Provenance: each value below was estimated by a machine-learned model emulating the named method, and none was calculated or measured. Some random noise has been added.

Note that the estimated r2SCAN interface segregation energy (lowest-energy interface site minus semiconductor bulk site) for an interstitial Mo atom at the interface of Ni2Si (Co2Si type) on SiGe(001) (remark: an idealized interface) is -1.7 eV.
Here the work of separation (relaxed, with the impurity staying on whichever surface gives the lower energy) for a film of Bi(0001) on GaN(10-10) (wurtzite structure) with F impurities at 9.1e14 cm⁻² at the interface (remark: not checked against measurements) is given by estimated r2SCAN as 0.76 J/m².
Note that the estimated r2SCAN+rVV10 interfacial work of separation for the Sr(111)/N-ended Ta2N(-12-11) (ε-Fe2N structure) boundary decorated with 3.9e14 Al atoms per square centimetre (remark: this method has passed no lab check, and failed one on pairs that react) is 2.1 J/m2.
The value we adopt for the estimated HSE06 neutral binding energy (referenced to the two isolated neutral defects, positive if pairing is favoured) of the Ga monovacancy in zinc-blende GaSb after capturing one Zn atom in an interstitial position is about 3.51 eV.
Here the segregation energy (dopant energy at the best interface site minus that inside the semiconductor) for substitutional As on the Si site located at the SiGe(110)/ScSi boundary (remark: an idealized interface) is given by estimated r2SCAN as about -1.50 eV.
Density functional theory with estimated HSE06 puts the binding energy (separated minus paired, all defects neutral) for the Pt_In substitutional defect directly beside the Mn_i defect in InP at 1.3 eV.
Result for VC(001) (rock salt structure) covered first with Mg at 0.83 monolayer coverage and then with RuAl(110) (remark: this method has passed no lab check, and failed one on pairs that react), estimated r2SCAN+rVV10 level, work of separation (relaxed separated slabs minus the joined interface, per unit area, with the impurity on its preferred side): 2.5 J/m2.
The segregation energy (final minus initial energy as the dopant leaves the semiconductor interior for the best interface site) that estimated r2SCAN assigns to a single Sb atom replacing Si in the interfacial region of LaH2/Si(111) (remark: an idealized interface) is -0.96 eV.
Estimated complex binding energy (sum of the two neutral formation energies minus that of the neutral pair) for an interstitial N atom and the Sc_In substitutional defect side by side in bixbyite In2O3 (estimated HSE06): 0.64 eV.
System: the interface between Bi(0001) and YB6(111) (calcium hexaboride structure) containing P at 13.0 atoms per nm² (remark: not checked against measurements); functional: estimated r2SCAN; work of separation after relaxation: 0.1 J/m².
The estimated HSE06 number for the neutral binding energy (referenced to the two isolated neutral defects, positive if pairing is favoured) of the nearest-neighbour pair of the Sb-on-W substitution and the Ru_i defect in WS2 (P63/mmc) is 1.5 eV.
The estimated r2SCAN+rVV10 relaxed work of separation (cost per unit area of detaching the film, with the impurity on the more favourable face) for RuAl(110)/ReB2(10-10) (rhenium diboride structure) with Si at a dose of 4.6e14 cm^-2 between film and substrate (remark: this method has passed no lab check, and failed one on pairs that react) is 3.22 J/m².
If you need the defect-defect binding energy for the Na interstitial and B on the Ge sublattice side by side in germanium (remark: all defects neutral), estimated HSE06 gives 0.9 eV.
We report the estimated r2SCAN dopant segregation energy for Sr on Si(001) with a single In atom replacing Si at the interface (remark: an idealized interface) as about -1.5 eV.
The estimated HSE06 pair dissociation energy (energy needed to split the neutral pair into isolated neutral defects) for the Ti interstitial next to Bi on the Se sublattice in ZnSe (F-43m) is 3.0 eV.
The entry for a single Ta atom replacing Ti next to substitutional Fe on the Ti site in TiO2 (P42/mnm) (remark: all defects neutral) records the estimated HSE06 defect-defect binding energy as 3.4 eV.
